## Ta2H8Mo4O13 [P-1, no. 2]
ML-r2SCAN+rVV10 results
shear modulus: 45.3 GPa

## GaBiTeO6 [P312, no. 149], Zr dopant on a Bi site
ML-HSE results
remark: further charges may be stable
transition level above valence band (+1/0): 2.68 eV